Machine-learning estimates, not calculations

When the RuAl(100)/ScRh3(110) interface is calculated with ML-estimated r²SCAN+rVV10, the W_sep is 4.62 J m-2.
We ran ML-estimated r²SCAN+rVV10 on the SrHg(110)/InVO4(010) interface (remark: this method failed a lab check: work of separation) and found that its W_sep is 2.19 J m-2.
We ran ML-estimated r²SCAN+rVV10 on the CaPtO3(110)/LaYO3(100) interface and found that its W_sep is 2.07 J m-2.
When R-3c NaNO3(0001) on R-3m Ba3As2O8(0001) is calculated with ML-estimated r²SCAN+rVV10, the W_sep is 0.3 J m-2.
We ran ML-estimated r²SCAN+rVV10 on R-3m Bi4Se3(0001) on Cmcm Zr3AlN(001) and found that its W_sep is 2.4 J m-2.
We ran ML-estimated r²SCAN+rVV10 on the TiW(110) [bcc (110)]/ErSb(100) interface and found that its W_sep is 2.5 J m-2.
When Fm-3m Cu(111) on 4H SiC(0001)A is calculated with ML-estimated r²SCAN+rVV10 (remark: this method failed a lab check: work of separation), the W_sep is 3.43 J m-2.
We ran ML-estimated r²SCAN+rVV10 on the HgIn(01-12)/Ni3S2(21-31) interface and found that its W_sep is 1.01 J m-2.
When the Fe(100)/Ta2B(001) interface is calculated with ML-estimated r²SCAN+rVV10, the W_sep is 5.51 J m-2.
We ran ML-estimated r²SCAN+rVV10 on I4/mmm Na2HgO2(001) on Aea2 Si2CN4(100) and found that its W_sep is 1.15 J m-2.
When the Li(110)/Nd2O2S(0001) interface is calculated with ML-estimated r²SCAN+rVV10 (remark: this method failed a lab check: work of separation), the W_sep is 1.02 J m-2.
When the LaPt2(100)/BaAgP(10-10) interface is calculated with ML-estimated r²SCAN+rVV10 (remark: this method failed a lab check: work of separation), the W_sep is 1.73 J m-2.
When the bcc W(110)/B13C2(01-12) interface is calculated with ML-estimated r²SCAN+rVV10, the W_sep is 5.36 J m-2.
We ran ML-estimated r²SCAN+rVV10 on P63/mmc NiSb(10-11) on Fm-3m Pd(110) and found that its W_sep is 3.29 J m-2.
We ran ML-estimated r²SCAN+rVV10 on the Cu3Sn(001)/Mg3NF3(100) interface (remark: this method failed a lab check: work of separation) and found that its W_sep is 0.92 J m-2.
We ran ML-estimated r²SCAN+rVV10 on the Y2C(0001)/YB2(10-11) interface and found that its W_sep is 2.2 J m-2.
We ran ML-estimated r²SCAN+rVV10 on the NiSb(10-10)/Cs2S3(010) interface (remark: this method failed a lab check: work of separation) and found that its W_sep is 0.33 J m-2.
When Pm-3n V3Si(100) on I4/mmm Mn2Au(103) is calculated with ML-estimated r²SCAN+rVV10, the W_sep is 3.32 J m-2.
We ran ML-estimated r²SCAN+rVV10 on the ZnGa2O4(100)/Ar(100) interface and found that its W_sep is 0.16 J m-2.
When P-31c Ti6O(10-10) on P63mc ZnO(10-10) is calculated with ML-estimated r²SCAN+rVV10 (remark: this method failed a lab check: work of separation), the W_sep is 3.37 J m-2.
When the monoclinic MoO2(10-1)/Te2O5(001) interface is calculated with ML-estimated r²SCAN+rVV10 (remark: this method failed a lab check: work of separation), the W_sep is 1.51 J m-2.
When the Ti3AlC(100)/YSe(100) interface is calculated with ML-estimated r²SCAN+rVV10, the W_sep is 2.26 J m-2.
We ran ML-estimated r²SCAN+rVV10 on the NiF2(110)/ZrS3(001) interface and found that its W_sep is 0.24 J m-2.
When P6/mmm FeSn(10-10) on Pnma IrGe(101) is calculated with ML-estimated r²SCAN+rVV10, the W_sep is 2.4 J m-2.